Estimates, from a fitted model

compound | ML-estimated formation enthalpy [eV/atom]
Li6NiSO7: -2.1
B2Te3: 0.06
K4Bi2CuCl12: -1.5
Cs2V9S12: -1.2
Ga2Pd: -0.51
EuBr3 [C2/m]: -2.0
InCuNi2: -0.15
YCu5SiAu: -0.33
ZnHf2O5: -3.3
SmO0.7Cl1.552I0.048: -3.1
Fe7Ru3: 0.06